Estimates, from a fitted model

Table. ML-estimated Debye temperature [K].
CuGa1.9In0.1Se4 240
Zr1.4Ni2Sn1.6 350
LuInRh2 300
GeO10S2Sc2 460
VSiCoRh 380
Si2Ni2Te (I4/mmm) 290
CuHf5P3 340
Ta0.9Re0.1 270
Ir4Co0.95Fe0.05 380
Al7Ti3 630
YbMg5 300
Lu2Y3Al4 280
NbCoMo0.03As0.97 390
Ti2Co2Mo2OF2 400
AlAs2 340
Na0.9K0.1 150
PbCd1.8Cu1.2Ru4O12 420
Sr3Bi8Pd4 150
MgGeP2 400
CaBiO2 (P4/nmm) 260
As2W3Nb15O15 440
ErBe13 890
Na7Sr2Te6As5 190
As3Al 300